| formula | space group | system | method | remark | result |
|---|---|---|---|---|---|
| La5PtS2 | Pbam | - | ML-DFT (r2SCAN) | - | Drude plasma energy ħΩ_p 2.05 eV |
| KB$_4$AuO$_8$ | P1 | - | ML-G0W0 with spin-orbit coupling | - | predicted band gap 4.99 eV |
| Cs$_{27}$BaIn$_{15}$As$_{25}$ | C2 | - | ML-r²SCAN+rVV10 | - | formation energy -0.64 eV/atom |
| Ta(110) [Im$\bar{3}$m]/RbLuSe$_2$(0001) [R$\bar{3}$m] interface | - | - | ML-r²SCAN+rVV10 with HSE06 band edges | this method failed a lab check | electron Schottky barrier 2.72 eV |
| Ba$_2$ScO$_3$F | P4/nmm | - | ML-hybrid DFT (HSE06) | - | predicted band gap 5.07 eV |
| NiCd$_3$O$_4$(102) slab | I$\bar{4}$2m | - | an ML model of the study of adsorption in HSE06 (starting from r²SCAN+rVV10's structures) | - | hybrid-DFT (HSE06) adsorption energy for *O 3.11 eV |
| Si(001) with a TaRh$_3$ overlayer | - | - | ML-DFT (r2SCAN) | - | interfacial energy -0.60 J m⁻² |
| amorphous In75Zn12Ga7Ge6 oxide | - | - | ML-DFT (r2SCAN) | a learned potential made the glass | static relative permittivity 15.2 |
| CdCu2O4 | P21/c | - | ML-hybrid DFT (HSE06) | - | electronic dielectric constant 6.52 |
| ordered NiHf$_{0.5}$Ti$_{0.5}$O$_3$ | Fm$\bar{3}$m | yttrium at the hafnium position, in the growth that favours it most | ML-r²SCAN with HSE06 band edges | further charges may be stable | formation energy ΔE$_f$ with the Fermi level at the center of the bandgap 0.76 eV |
| BiOI(001) [P4/nmm]/HfO$_2$(001) [P4$_2$/nmc] interface | - | - | ML-r²SCAN+rVV10 | this method failed a lab check | work of separation 0.28 J m⁻² |
| crystalline Ti$_3$AlN$_4$/a-Al$_2$O$_3$ interface | - | - | ML-DFT (r2SCAN) | a learned potential made the glass; this method failed a lab check | eWF 3.26 eV |
| AgInSnSe$_4$ | Imma | - | ML-DFT (r2SCAN) | - | electron effective mass m* 0.111 m₀ |
| LaSb$_3$O$_9$ | Cmcm | - | ML-hybrid DFT (HSE06) | - | predicted band gap 3.55 eV |
| CsGaSn$_{10}$Se$_{19}$ | P$\bar{3}$m1 | - | ML-r²SCAN+rVV10 | - | bulk elastic modulus 23.7 GPa |
| YPO$_4$ | I4$_1$/amd | magnesium at the yttrium position | ML-r²SCAN with HSE06 band edges | further charges may be stable | (0/-) charge transition level above the VBM 1.32 eV |